two-layer InTlSb2Se6 slab | ML-r2SCAN+rVV10 (remark: this method failed a lab check) | work of separation: 0.325 J/m²
In6HfS8 (space group Fm-3m) | ML-r²SCAN | plasma frequency: 2.92 eV
chromium(110) contact to 1L-PtSe2 | ML-r2SCAN+rVV10 | unrelaxed work of separation: 2.25 J/m²
orthorhombic platinum monogermanide (001)/chalcopyrite silver indium telluride (001) junction | ML-r2SCAN+rVV10 (remark: this method failed a lab check) | work of separation: 1.11 J/m²
non-crystalline Al26.9Ti10Hf3.2O46.1N13.8 | ML-r²SCAN (remark: a learned potential made the glass) | static dielectric constant: 14.4
palladium(111) contact to 1L-SnS2 | ML-r2SCAN+rVV10 with HSE06 band edges (remark: this method failed a lab check) | electron barrier: 0.38 eV
ZnGeAs2 (100) (space group Pna21) | ML-r²SCAN | surface energy: 0.63 J/m²
Pm-3m ScPd3(100) on Pca21 ZrO2(100) | ML-r2SCAN+rVV10 with HSE06 band edges (remark: this method failed a lab check) | electron barrier: 1.22 eV